Approximate values from a learned model for known or invented materials (not calculations).

We ran ML-r2SCAN on LiYbHf (P-6m2) and found that its N(E_F) is 1.1 per eV per atom. We ran ML-r2SCAN+rVV10 on LiYI4 (C2/m) and found that its density of states effective mass for electrons is 1.5 m0. When La2ZnIn7 (P-4m2) is calculated with ML-r2SCAN, the interband contribution to ε_2 at 1 eV is 42. We ran ML-DD-r2SCANH with spin-orbit coupling on CaRh2S4 (Fd-3m) and found that its DD-r²SCANH E_g(min. direct) − E_g(fundamental) is 0.05 eV. When Ba3Fe2SiO9 (P6_3mc) is calculated with ML-r2SCAN+U, the Debye temperature θ_D from the average phonon frequency is 638 K. We ran ML-r2SCAN+rVV10 on Fm-3m CaO(100) on Pmn21 Cu2CdSiS4(010) and found that its closest atomic contact across the interface is 2.0 angstrom. We ran ML-r2SCAN+rVV10 on Ca2ZnAsP (Cmc21) and found that its elastic anisotropy index Aᵁ is 0.5. When Co13Ni16 (I-43m) is calculated with ML-r2SCAN, the estimated E_gap with SO coupling is 0.0 eV.